Neural-network predictions for possibly hypothetical materials

With ML-DFT (r2SCAN), we obtain for ErCrCoSi2 [P4/nmm] a plasma frequency of 2.76 eV.

Calculations on Er5Ti4Zn3BiAu3 [P-6m2] with ML-DFT (r2SCAN) yield a plasma frequency of 1.80 eV.

With ML-DFT (r2SCAN), we obtain for MgAg$_5$Ga$_6$ [Immm] a plasma frequency of 7.34 eV.

With ML-DFT (r2SCAN), we obtain for Mg$_4$NiPd$_3$ [I4/mmm] a plasma frequency of 6.38 eV.

With ML-DFT (r2SCAN), we obtain for ScMnFeSi$_2$ [I$\bar{4}$m2] a plasma frequency of 3.58 eV.

Calculations on La5RuGe2N [Cmc21] with ML-DFT (r2SCAN) yield a plasma frequency of 1.50 eV.

With ML-DFT (r2SCAN), we obtain for Ba$_3$MgNi$_{10}$C$_6$ [P4/mbm] a plasma frequency of 2.09 eV.

Calculations on Ba2Sr6HgBi5 [I-4] with ML-r2SCAN+rVV10 yield a plasma frequency of 1.07 eV.

Calculations on MgAg$_2$Ga$_3$ [Cmmm] with ML-DFT (r2SCAN) yield a plasma frequency of 8.09 eV.

With ML-DFT (r2SCAN), we obtain for La$_2$Au$_3$Al$_4$Ga [P$\bar{4}$m2] a plasma frequency of 4.51 eV.

Calculations on Cu$_4$Ir$_7$Ge$_6$ [Im$\bar{3}$m] with ML-DFT (r2SCAN) yield a r2SCAN plasma frequency of 2.90 eV.

With ML-DFT (r2SCAN), we obtain for LiScSn [P4/nmm] a plasma frequency of 1.42 eV.

Calculations on ScOsIn$_2$ [P2$_1$/m] with ML-DFT (r2SCAN) yield a plasma frequency of 3.66 eV.

Calculations on LaNi2Al9 [I4mm] with ML-DFT (r2SCAN) yield a plasma frequency of 3.42 eV.

With ML-DFT (r2SCAN), we obtain for MgVAlB$_6$ [P6$_3$/mmc] a plasma frequency of 3.55 eV.

With ML-DFT (r2SCAN), we obtain for La$_2$Lu$_{15}$Zn$_2$ [R$\bar{3}$m] a plasma frequency of 1.73 eV.

Calculations on Y3Zn2In2Ga2 [C2/m] with ML-DFT (r2SCAN) yield a plasma frequency of 3.30 eV.

With ML-r2SCAN+rVV10, we obtain for Co$_2$IrTa$_4$Se$_{12}$ [C2/m] a plasma frequency of 1.50 eV.

Calculations on Co$_7$Ni$_7$Pt$_2$ [Aem2] with ML-DFT (r2SCAN) yield a plasma frequency of 5.34 eV.

With ML-DFT (r2SCAN), we obtain for FePt$_{12}$Zn$_3$ [P4/mmm] a plasma frequency of 4.77 eV.

Calculations on Ta$_3$Ga$_2$Co$_3$Te$_7$ [P6/mmm] with ML-r2SCAN+rVV10 yield a plasma frequency of 1.61 eV.

Calculations on TiNbGe3MoRh [I-4] with ML-DFT (r2SCAN) yield a plasma frequency of 2.12 eV.

With ML-DFT (r2SCAN), we obtain for Ti$_3$Tl$_3$Se$_8$ [Imm2] a plasma frequency of 1.48 eV.

With ML-DFT (r2SCAN), we obtain for CaCo2CP [Cmcm] a plasma frequency of 2.89 eV.

Calculations on Ti$_{10}$As$_2$PdC$_6$ [R$\bar{3}$m] with ML-DFT (r2SCAN) yield a plasma frequency of 2.63 eV.

Calculations on La$_6$VSn [I4/mmm] with ML-DFT (r2SCAN) yield a plasma frequency of 2.30 eV.

With ML-DFT (r2SCAN), we obtain for Mg$_3$Rh$_4$Sn [P4/mmm] a plasma frequency of 5.44 eV.

With ML-DFT (r2SCAN), we obtain for Sr$_2$Pd$_4$Ga$_3$Sn [P$\bar{4}$m2] a plasma frequency of 4.61 eV.

With ML-DFT (r2SCAN), we obtain for MgRhCu$_2$ [P4/mmm] a plasma frequency of 5.36 eV.

With ML-DFT (r2SCAN), we obtain for Ca$_3$Co$_8$Rh [R$\bar{3}$m] a plasma frequency of 3.51 eV.

With ML-DFT (r2SCAN), we obtain for Mg$_4$Ru$_4$Ni$_5$ [I4/m] a plasma frequency of 2.84 eV.

Calculations on Ba2InAl4Mg3 [P-4] with ML-DFT (r2SCAN) yield a plasma frequency of 3.74 eV.